Estimates, from a fitted model

Columns: ML-estimated volume per atom [Å³]; ML-estimated ΔH_f [eV/at.]
O2Pt2U = 14.5 -2.0
CsUGa0.7Al0.3V2O10 (P-1) = 16.4 -2.7
UH4C6IBrO2 = 15.9 -0.57
OSiU = 16.2 -2.0
ClO6RbSeU = 19.1 -2.1
RbThTaCrO8 = 15.5 -2.9
Np3Ru4Si13 = 15.9 -0.56
La2NiIr0.94U0.06O6 = 12.3 -2.5
Al6K2U = 24 -0.18
Cl6O3Th5 = 23 -2.8
Cl21Mo6O6Pu2 = 24 -1.7
UCd1.62In1.38 = 24 -0.19
CsUGaAs2O10 = 16.6 -2.2
CsFO6SU = 17.6 -2.6
NaPuSi4O11 = 13.6 -3.1
Rb2PoCl6 = 30 -1.5
Cs2Ce0.1Pu0.9Cl6 = 33 -2.3
rubidium hexachlorouranate(IV) = 31 -2.3
Br2Pu (Pnnm) = 31 -2.0
BaRb2CdPa2O8 = 17.0 -3.0
Cr2Cu2O17U2 = 16.0 -2.0
ThMo3O8 = 12.0 -2.6
AsP8Th6Tm = 24 -1.6
O9Sb2Th = 14.8 -1.8